# Learned estimates of DFT results for known or invented materials (not calculations)

* amorphous As35Sb10Te28Se27: ML-r2SCAN+rVV10 (remark: a learned potential made the glass) formation energy 0.02 eV/atom
* a-W0.51Hf0.49O2.51: ML-r2SCAN+rVV10 (remark: a learned potential made the glass) formation energy -2.85 eV/atom
* a-Ta0.05Sb0.3Se0.65: ML-r2SCAN+rVV10 (remark: a learned potential made the glass) formation energy -0.20 eV/atom
* a-Hf0.51Al0.24Ti0.2Ca0.05O1.83: ML-r2SCAN+rVV10 (remark: a learned potential made the glass) formation energy -3.53 eV/atom